In place of calculations or measurements, all entries below give a machine-learned model's estimate of what the named method would yield. Some random noise has been added.

The surrogate DFT-r2SCAN data give the dopant segregation energy for the C49-TiSi2/SiGe(110) heterointerface hosting Sb on the Si sublattice (remark: an idealized interface) as -1.1 eV.
Q: What is the surrogate DFT-r2SCAN interface segregation energy (lowest-energy interface site minus semiconductor bulk site) for the Mn_i defect at the interface between Ti5Si3 and Ge(110) (remark: an idealized interface)? A: about -3.7 eV.
At the surrogate DFT-r2SCAN level, the interface segregation energy (lowest-energy interface site minus semiconductor bulk site) for a-Ga0.7La0.3O1.5 on Si(001) with N on a host lattice site at the interface (remark: an idealized interface; a learned potential made the glass) is -1.68 eV.
For the dopant segregation energy (best interface site relative to the semiconductor interior, negative if the interface is preferred) for an interstitial Mn atom at the boundary between SiGe(110) and a film of Ta (remark: an idealized interface), the surrogate DFT-r2SCAN value is -2.6 eV.
We report the surrogate DFT-r2SCAN dopant segregation energy for Ru at an interstitial site at the V/SiGe(001) interface (remark: an idealized interface) as -2.57 eV.
Surrogate DFT-r2SCAN predicts the minimum segregation energy (interface minus semiconductor interior, at the most favourable site) for the Au/Si(110) interface with an interstitial Na atom (remark: an idealized interface) to be about -1.90 eV.
For the NbPd3/Ge(001) heterointerface hosting one Cu atom in an interstitial position (remark: an idealized interface), we find the surrogate DFT-r2SCAN dopant segregation energy to be -1.7 eV.
